Estimated by a model fitted to DFT

| Crystal | Functional | Remark | Result |
|---|---|---|---|
| cubic CeO2 (111)/tetragonal Bi2O2Se (112) stack | surrogate r2SCAN+rVV10 | - | work of interfacial separation 0.65 J/m2 |
| Cd(0001) on Sr-ended SrHfO3(010) (orthorhombic perovskite structure) | surrogate r2SCAN+rVV10 | this method failed a lab check: a work of adhesion's change between two substrates | work of separation (WoS) 0.7 J/m2 |
| delafossite PtCoO2 (01-12)/hexagonal Re (10-10) stack | surrogate r2SCAN+rVV10 | - | work of interfacial separation 3.28 J/m2 |
| Na(110) on Cu2O(111) (cuprite structure) | surrogate r2SCAN+rVV10 | this method failed a lab check: a work of adhesion's change between two substrates | work of separation (WoS) 1.25 J/m2 |
| Fm-3m Ni(100) on Ibam V6Si5(010) | surrogate r2SCAN+rVV10 | - | work of interfacial separation 5.13 J/m2 |
| P-3m1 Ni2In3(01-11) on Pm-3n V3Si(100) | surrogate r2SCAN+rVV10 | - | work of interfacial separation 2.95 J/m2 |
| P-3m1 PdTe2(0001) on P63/mmc Ti(10-10) | surrogate r2SCAN+rVV10 | - | work of interfacial separation 3.03 J/m2 |
| hexagonal Mg (10-10)/orthorhombic LaAsTe (001) stack | surrogate r2SCAN+rVV10 | this method failed a lab check: work of separation | work of interfacial separation 0.92 J/m2 |